Estimated by a model fitted to DFT

Q: What does ML-HSE06 give for a B atom occupying a Hf site paired with the Hf vacancy in ferroelectric orthorhombic HfO2 (remark: shallow levels aren't counted)?
A: The -3/-5 transition level relative to the CBM (downward) is 3.84 eV.